ScNi2 on CdZnTe2(001) was studied in ML-r2SCAN with HSE06 band edges (remark: this method failed a lab check), where its Schottky barrier height for electrons equals 0.56 eV.
the gallium nitride (0001)/α-FeSi<sub>2</sub> interface was studied in ML-r2SCAN with HSE06 band edges (remark: this method failed a lab check), where its Schottky barrier height for electrons equals 0.74 eV.
the gallium nitride (0001)/palladium interface was studied in ML-r2SCAN with HSE06 band edges (remark: this method failed a lab check), where its Schottky barrier height for electrons equals 1.47 eV.
the silicon (111)/MnPt<sub>3</sub> interface was studied in ML-r2SCAN with HSE06 band edges (remark: this method failed a lab check), where its Schottky barrier height for electrons equals 0.68 eV.
Within ML-r2SCAN with HSE06 band edges, the gallium nitride (10-10)/Rh<sub>3</sub>Se<sub>8</sub> interface (remark: this method failed a lab check) is found to have a Schottky barrier height for electrons of 1.44 eV.
the 6H-SiC (0001)/Pt<sub>5</sub>Ga<sub>3</sub> interface was studied in ML-r2SCAN with HSE06 band edges (remark: this method failed a lab check), where its Schottky barrier height for electrons equals 1.55 eV.
Within ML-r2SCAN with HSE06 band edges, the 6H-SiC (000-1)/hafnium disilicide interface (remark: this method failed a lab check) is found to have a Schottky barrier height for electrons of 1.45 eV.
Within ML-r2SCAN with HSE06 band edges, Ti3Rh5 on Ge(110) (remark: this method failed a lab check) is found to have a Schottky barrier height for electrons of 0.56 eV.
Co2Si on Ge(110) was studied in ML-r2SCAN with HSE06 band edges (remark: this method failed a lab check), where its Schottky barrier height for electrons equals 0.50 eV.
Within ML-r2SCAN with HSE06 band edges, the gallium phosphide (110)/diiridium phosphide interface (remark: this method failed a lab check) is found to have a Schottky barrier height for electrons of 1.20 eV.
Within ML-r2SCAN with HSE06 band edges, the zinc oxide (000-1)/α-FeSi<sub>2</sub> interface (remark: this method failed a lab check) is found to have a Schottky barrier height for electrons of -0.04 eV.
Within ML-r2SCAN with HSE06 band edges, the zinc sulfide (001)/nickel monoaluminide interface (remark: this method failed a lab check) is found to have a Schottky barrier height for electrons of 1.24 eV.
the gallium nitride (10-10)/NiGa interface was studied in ML-r2SCAN with HSE06 band edges (remark: this method failed a lab check), where its Schottky barrier height for electrons equals 1.14 eV.
the zinc sulfide (001)/erbium dihydride interface was studied in ML-r2SCAN with HSE06 band edges (remark: this method failed a lab check; 4f levels left out), where its Schottky barrier height for electrons equals 0.65 eV.
TaPt2 on Si(111), with segregated As was studied in ML-r2SCAN with HSE06 band edges (remark: this method failed a lab check), where its Schottky barrier height for electrons equals 0.52 eV.
Within ML-r2SCAN with HSE06 band edges, the gallium nitride (000-1)/Zr<sub>2</sub>Ag interface (remark: this method failed a lab check) is found to have a Schottky barrier height for electrons of 0.26 eV.